Calculated results with some random noise added

According to approximate r2SCAN meta-GGA, migration of the vanadium interstitial in hexagonal boron nitride (q = +2, unpaired electrons: 3) has a 2D migration barrier in the (0 0 1) plane of 1.45 eV.
According to approximate r2SCAN, Mn atom at an interstitial site with charge +2 in La2O3 (hexagonal, unpaired electrons: 5) (remark: The lowest form's or the saddle's largest moves, in the smaller cell and then in HSE06, add up to over 0.8 Å, so HSE06's value is less sure) has a kinetic barrier to long-range diffusion (within the (0 0 1) plane) of 0.34 eV.